Machine-learning estimates, not calculations

estimated r2SCAN+rVV10 run on Rh₂S₃(100) deposited on SnF₃(100) finished: work of separation = 0.51 J m-2
estimated r2SCAN+rVV10 run on FeCo(110) deposited on GaAs(111)B (remark: this method failed a lab check: work of separation) finished: work of separation = 2.56 J m-2
estimated r2SCAN+rVV10 run on TiAlN₂(001) [rock salt (100)] deposited on Co₂B(211) finished: work of separation = 2.97 J m-2
estimated r2SCAN+rVV10 run on LaPt₂(110) deposited on ThNi₂(101̄0) finished: work of separation = 3.58 J m-2
estimated r2SCAN+rVV10 run on I41/amd Mo2N(100) on Fm-3m ScSb(100) finished: work of separation = 2.35 J m-2
estimated r2SCAN+rVV10 run on W₂C(101) deposited on InSiTe₃(0001) (remark: this method failed a lab check: work of separation) finished: work of separation = 1.98 J m-2
estimated r2SCAN+rVV10 run on Co₂FeAl(100) deposited on Cu₃TaTe₄(100) (remark: this method failed a lab check: work of separation) finished: work of separation = 2.15 J m-2
estimated r2SCAN+rVV10 run on Ti₃B₄(001) deposited on Co₂AlSi₂(112̄0) finished: work of separation = 3.27 J m-2
estimated r2SCAN+rVV10 run on Zr₂Si(001) deposited on Zr₃O(0001) finished: work of separation = 3.59 J m-2
estimated r2SCAN+rVV10 run on hexagonal NbN(101̄2) deposited on PtSn(101̄0) finished: work of separation = 2.91 J m-2
estimated r2SCAN+rVV10 run on TiN(001) on B-ended Mo2B(001) (CuAl2 structure) (remark: this method has passed no lab check, and failed one on pairs that react) finished: work of separation = 2.23 J m-2
estimated r2SCAN+rVV10 run on cubic TaN(100) deposited on CdAs₂O₆(101̄0) (remark: this method failed a lab check: work of separation) finished: work of separation = 3.61 J m-2
estimated r2SCAN+rVV10 run on Co₂MnGe(110) deposited on CrO₂(110) finished: work of separation = 2.22 J m-2
estimated r2SCAN+rVV10 run on SiO₂(001) (P4₃2₁2) deposited on CaMoO₄(001) finished: work of separation = 2.15 J m-2
estimated r2SCAN+rVV10 run on NiTe₂(0001) deposited on YP(100) finished: work of separation = 0.67 J m-2
estimated r2SCAN+rVV10 run on Mo₂B(101) deposited on HfSiO₄(101) (remark: this method failed a lab check: work of separation) finished: work of separation = 2 J m-2
estimated r2SCAN+rVV10 run on Mo₃Te₄(101̄1) deposited on Ti₂AlN(0001) finished: work of separation = 2.49 J m-2
estimated r2SCAN+rVV10 run on Ti₅Te₄(110) deposited on TiSi₂(010) (Cmcm) finished: work of separation = 1.98 J m-2
estimated r2SCAN+rVV10 run on SrNbO₃(101) deposited on Ir(100) finished: work of separation = 3.22 J m-2
estimated r2SCAN+rVV10 run on Pm-3m CuAu3(100) on Fm-3m TiN(100) finished: work of separation = 1.69 J m-2
estimated r2SCAN+rVV10 run on TaO₂(101) deposited on Fe₃Al₂Si₄(021) finished: work of separation = 2.35 J m-2
estimated r2SCAN+rVV10 run on Hf₃Ge₂(111) deposited on Ta₃B₂(100) finished: work of separation = 3.82 J m-2
estimated r2SCAN+rVV10 run on P6/mmm TaB2(10-12) on P63/mmc AuSn(0001) finished: work of separation = 2.87 J m-2
estimated r2SCAN+rVV10 run on CoAl(110) deposited on LaSeF(101̄0) (remark: this method failed a lab check: work of separation) finished: work of separation = 0.51 J m-2
estimated r2SCAN+rVV10 run on CoPt(001) deposited on NbB(111) finished: work of separation = 4.56 J m-2
estimated r2SCAN+rVV10 run on SiC₂N₄(110) deposited on ZnGeP₂(110) finished: work of separation = 0.41 J m-2
estimated r2SCAN+rVV10 run on ScB₂(0001) deposited on Y₆WO₁₂(112̄0) (remark: this method failed a lab check: work of separation) finished: work of separation = 1.59 J m-2
estimated r2SCAN+rVV10 run on I4/m Hf5Te4(110) on Pm-3m ZrRh3(100) finished: work of separation = 2.69 J m-2
estimated r2SCAN+rVV10 run on Si₂N₂O(110) deposited on AgCl(110) finished: work of separation = 1.08 J m-2
estimated r2SCAN+rVV10 run on LuMg(110) deposited on tetragonal ZrO₂(100) (remark: this method failed a lab check: work of separation) finished: work of separation = 2.6 J m-2
estimated r2SCAN+rVV10 run on Ca₄Bi₂O(001) deposited on InSe(0001) (P6̄m2) finished: work of separation = 0.35 J m-2
estimated r2SCAN+rVV10 run on ScGe₂(021) deposited on Au(111) finished: work of separation = 2.14 J m-2